These calculated values have been blurred a little, so none is exact.

Going by approximate r²SCAN, the metastable transition level above valence band (-2/-3) for Ge on Zr's site next to interstitial O in monoclinic ZrO2 (P21/c) should be about 3.5 eV.
We report the approximate r2SCAN+rVV10 with HSE06 band edges valence offset (film less substrate) for P63/mmc WS2(0001) on C2/c SrGa4O7(100) as 1.20 eV.
The approximate HSE06 binding energy (positive if they attract) (Fermi level at the conduction band's bottom) for a defect pair of a substitutional N atom and a substitutional Se atom in diamond cubic silicon (Fd-3m) is about 2.17 eV.
Method: approximate HSE06; property: binding energy (positive if they attract) (between neutral defects); structure: a defect pair of substitutional Be on the Ga site and substitutional S on the O site in beta-gallium(III) oxide (C2/m); value: 1.63 eV.
Note on P-4m2 AlInAs2(100) [zincblende (110)] on P42/mnm TiO2(110): conduction offset (film less substrate) with approximate r2SCAN+rVV10 with HSE06 band edges is 0.23 eV.
The short answer is that the approximate r²SCAN migration barrier (in all three dimensions) for diffusion of Ni-site Ru via Ni vacancies in nickel disilicide (Fm-3m, fluorite-type) (remark: The final single points moved r2SCAN's barrier by +0.33 eV, so it depends on the k-points, or on which electronic state a run finds; In r2SCAN the search met a form with two or more host atoms on other elements' sites, 2.3 eV under the path's top; The r2SCAN search in 96 sites also met a path whose top is at only about 3.0 eV) is 3.7 eV.
The predicted top of the highest hop in which the guest moves for diffusion of Ga-site Fe via Ga vacancies in gallium(III) arsenide (F-43m, zinc-blende, charge state -3, unpaired electrons: 5), using approximate r²SCAN, is about 1.0 eV.
Within approximate r²SCAN, the segregation energy (from the interior of Si0.5Ge0.5) for Bi in place of Ge or Si at the interface of Si0.5Ge0.5 on Si(110) (1.19×10¹⁴ per cm²) (remark: the alloy is an ordered stand-in) comes to 0.0 eV.
Checked the approximate r²SCAN segregation energy (from the interior of GaAs) for the Be-for-Al or Be-for-Ga substitution at the heterointerface of Al0.25Ga0.75As on (001)-oriented GaAs (1.56×10¹⁴ per cm²) and got about 0.0 eV.
Modelling monolayer Bi2Se3 on Mo(110) (remark: the sheet didn't stay whole) with approximate r2SCAN+rVV10, one finds that the unrelaxed work of separation is 4.85 J/m².
Density functional theory with approximate HSE06 with spin–orbit coupling puts the hole barrier from the first layer into the second for the GaAsSb (Sb content 62.5%)/InAlAs (In content 68.75%) interface grown on InP(001) at about 0.55 eV.
Approximate r2SCAN (VASP, unrelaxed) | substitutional As on Si site 1 of plane 4, with 4 Si nearest neighbors, in sample 6 of an amorphous Ti0.50Si0.50 contact to Si | segregation energy from the bulk | -0.2 eV
The approximate r2SCAN with HSE06 band edges prediction for the electron barrier of Rh2P on top of β-Ga2O3(001) (remark: this method failed its lab check) is 0.5 eV.
Approximate HSE06 | a defect pair of substitutional N on the O site and substitutional Zn on the Ga site in β-gallium(III) oxide | binding energy (positive if they attract) (between neutral defects) | about 0.9 eV
